Surrogate-model predictions

- zircon-type HfSiO4, Al at a Si site paired with a Sc atom occupying a Si site: surrogate HSE06 binding energy (positive if they attract) (Fermi level at mid-gap) -0.39 eV
- monoclinic HfO2 (P21/c), Sn on the Hf sublattice and Te occupying one O site side by side: ML-HSE06 binding energy associated with Sn_Hf(0) + Te_O(+6) → Sn_Hf–Te_O(+6) 0.41 eV
- hexagonal GaN, nearest-neighbor pair of a tantalum atom occupying a gallium site and iron at a gallium site: ML-estimated HSE06 neutral-state association energy 1.15 eV
- B4 zinc(II) oxide, pair made of Ga on the Zn site and the vanadium interstitial: surrogate hybrid DFT (HSE06) E_bind ((Ga_Zn–vanadiumᵢ) (q = +4) formed from Ga_Zn (q = +1) + vanadiumᵢ (q = +3), positive means attraction) -1.49 eV
- monoclinic ZrO2 (P21/c), nearest-neighbor pair of Y substituting for Zr and a Sn atom occupying a Zr site: surrogate HSE06 reaction energy gain for Sn_Zr(-2) + Y_Zr(-1) → Sn_Zr–Y_Zr(-3) -0.27 eV
- diamond cubic Si, substitutional K on the Si sublattice paired with S replacing a Si atom: ML-estimated HSE06 (remark: shallow levels aren't counted) transition level below conduction band (0/-1) 0.21 eV
- zinc-blende ZnS (F-43m), vacancy left by a missing S atom paired with one O atom in place of a host S atom at nearest-neighbour distance: ML-HSE06 (remark: shallow levels aren't counted) energy of the +2/0 transition above the valence band top 1.58 eV
- Hf0.5Zr0.5O2 in hafnia's polar orthorhombic form, with Hf and Zr in alternate (001) planes, Ba in place of one Zr atom paired with Si on the Zr site: ML-predicted HSE06 (remark: shallow levels aren't counted) 0/-2 ionization level above the VBM 1.86 eV
- diamond, S_C substitution beside substitutional chlorine on the carbon sublattice: ML-predicted HSE06 complex binding energy for total charge 0 4.03 eV
- zinc-blende ZnSe, diffusing Mn interstitials with charge +1: ML-r2SCAN migration enthalpy 0.42 eV
- monoclinic Ga2O3, substitutional In on the Ga site and a single N interstitial side by side: ML-HSE06 Fermi-level-dependent binding energy at the conduction band's bottom 0.08 eV
- α-quartz SiO2 (P3221), complex of As substituting for O and B substituting for Si: ML-HSE06 binding energy (positive if they attract) (As_O(+1) + B_Si(0) → As_O–B_Si(+1)) 4.01 eV
- B3 AlAs, Sr on Al's site next to W on Al's site: ML-predicted HSE06 reaction energy gain for Sr_Al(-1) + W_Al(+2) → Sr_Al–W_Al(+1) 0.79 eV
- cubic BN, Cr_i-Li_i pair: ML-estimated HSE06 binding energy of the +1 complex 1.14 eV
- wurtzite AlN, Ca on Al's site next to Te on N's site: estimated HSE06 (remark: shallow levels aren't counted) ε(+1/0) measured down from the conduction band edge 4.03 eV
- α-Al2O3, nearest-neighbor pair of an iron atom at an interstitial site and a carbon atom occupying an aluminum site: ML-predicted HSE06 complex binding energy with E_F at the valence band's top -0.4 eV